Machine-learning estimates, not calculations

[ML-estimated r2SCAN+rVV10] Hf5Si3(10-10) (P63/mcm)/TiRe(110) (Pm-3m) junction: work per unit area to separate the interface into two free surfaces = 5.3 J m⁻²
[ML-estimated r2SCAN+rVV10] BeS(110) (F-43m)/ZnGa2O4(110) (Fd-3m) junction: work per unit area to separate the interface into two free surfaces = 1.4 J m⁻²
[ML-estimated r2SCAN+rVV10] Cmcm NiB(111) on Fm-3m MgSe(100) (remark: this method failed a lab check: work of separation): work per unit area to separate the interface into two free surfaces = 0.5 J m⁻²
[ML-estimated r2SCAN+rVV10] Cmcm ZrSi2(021) on Pm-3m LaPd3(110): work per unit area to separate the interface into two free surfaces = 3.3 J m⁻²
[ML-estimated r2SCAN+rVV10] CuAl(001) (C2/m)/Re(10-11) (P63/mmc) junction: work per unit area to separate the interface into two free surfaces = 4.2 J m⁻²
[ML-estimated r2SCAN+rVV10] VTc(100) (Pm-3m)/AlSb(100) (F-43m) junction (remark: this method failed a lab check: work of separation): work per unit area to separate the interface into two free surfaces = 3.4 J m⁻²
[ML-estimated r2SCAN+rVV10] Pd(100) (Fm-3m)/Ti3Al(10-10) (P63/mmc) junction: work per unit area to separate the interface into two free surfaces = 5.4 J m⁻²
[ML-estimated r2SCAN+rVV10] P63/mcm Ti5Si3(0001) on P63/mmc Pr(0001): work per unit area to separate the interface into two free surfaces = 2.6 J m⁻²
[ML-estimated r2SCAN+rVV10] SrS2(100) (I4/mcm)/CuGaS2(101) (I-42d) junction: work per unit area to separate the interface into two free surfaces = 0.8 J m⁻²
[ML-estimated r2SCAN+rVV10] MoSi2(001) (I4/mmm)/Rh(100) (Fm-3m) junction: work per unit area to separate the interface into two free surfaces = 5.4 J m⁻²
[ML-estimated r2SCAN+rVV10] PrMg2(110) (Fd-3m)/MgCl2(0001) (P-3m1) junction (remark: this method failed a lab check: work of separation): work per unit area to separate the interface into two free surfaces = 0.3 J m⁻²
[ML-estimated r2SCAN+rVV10] Pmc21 AlGaN2(010) [wurtzite (10-10)] on R-3m RbDyO2(0001): work per unit area to separate the interface into two free surfaces = 0.6 J m⁻²
[ML-estimated r2SCAN+rVV10] Re(0001) on Zr-terminated SrZrO3(010) (remark: this method failed a lab check: a work of adhesion's change between two substrates): reversible work per unit area to separate the interface into two free surfaces = 1.6 J m⁻²
[ML-estimated r2SCAN+rVV10] ZrB2(10-11) (P6/mmm)/TiO2(101) (P42/mnm) junction (remark: this method failed a lab check: work of separation): work per unit area to separate the interface into two free surfaces = 2.4 J m⁻²
[ML-estimated r2SCAN+rVV10] TiB2(10-11) (P6/mmm)/LaGa2(10-12) (P6/mmm) junction: work per unit area to separate the interface into two free surfaces = 2.2 J m⁻²
[ML-estimated r2SCAN+rVV10] Hf(10-10) (P63/mmc)/Cu(111) (Fm-3m) junction: work per unit area to separate the interface into two free surfaces = 3.7 J m⁻²